| crystal | symmetry | case | functional | remark | result |
|---|---|---|---|---|---|
| CoSnGe | Cmce | - | ML-DFT-PBEsol | - | phonon-limited resistivity at 300 K 22.9 μΩ cm |
| K0.5Ag0.5Nb0.5Sb0.5O3/Ba0.5Sr0.5GeO3 heterostructure on a (001) SrTiO3 substrate | - | - | an ML model of a dielectric-dependent hybrid + SOC | this method failed a lab check | electron barrier from the first layer into the second -2.42 eV |
| ErAu2 on c-BN(110) | - | - | ML-r2SCAN with HSE06 band edges | this method failed a lab check; 4f levels left out | electron barrier 2.31 eV |
| Pd3Hg5Te | P-4m2 | (112) surface | ML-r2SCAN+rVV10 | - | surface energy 0.74 J/m2 |
| trisodium phosphate (1 1 1) | No. 114 | - | ML-r2SCAN+U | - | ionization energy 4.67 eV |
| TiAuIn | F-43m | - | ML-DFT-r2SCAN | - | predicted band gap 0.55 eV |
| CaSnS3 | No. 62 | H_i center | ML-DD-RSH-CAM | further charges may be stable | transition level above valence band (0/-1) 1.96 eV |
| (Nb2O5)0.69(Bi2O3)0.23(Al2O3)0.08 glass | - | - | ML-r2SCAN with HSE06's shift | a learned potential made the glass; this method failed a lab check | predicted Tauc gap 3.99 eV |
| Ca3Mg2Zn9 | No. 71 | - | ML-DFT-r2SCAN | - | formation energy -0.24 eV/atom |
| Cu11Ga3 | Amm2 | - | ML-DFT-r2SCAN | - | bulk modulus 150 GPa |
| C15H12Cl2O4S | No. 2 | - | ML-DFT-HSE06 | - | predicted band gap 4.16 eV |
| Ba4Sn2F | No. 139 | - | ML-DFT-r2SCAN | - | bulk modulus 28.5 GPa |